Compound, Functional, Remark, Mass density (ρ) [g cm⁻³]
amorphous Zr76B24 oxynitride with 50% N, ML-r2SCAN+rVV10, a learned potential made the glass, 5.06
a-Ti0.61Ga0.33Ta0.06O1.865, ML-r2SCAN+rVV10, a learned potential made the glass, 4.60
amorphous Zn19Se53S21Hf7, ML-r2SCAN+rVV10, a learned potential made the glass, 4.53
Fe0.7Y0.11P0.19 amorphous alloy, ML-r2SCAN, a learned potential made the glass, 6.53